# Approximate values from a learned model for known or invented materials

ML-r2SCAN with HSE06's shift run on a-Ge₂₀S₃₉Sb₈Te₃₃ (remark: a learned potential made the glass; this method failed a lab check) finished: predicted Tauc-plot optical bandgap = 1.06 eV
ML-r2SCAN with HSE06's shift run on amorphous Ge9Sb5Te65S21 (remark: a learned potential made the glass; this method failed a lab check) finished: predicted Tauc-plot optical bandgap = 0.66 eV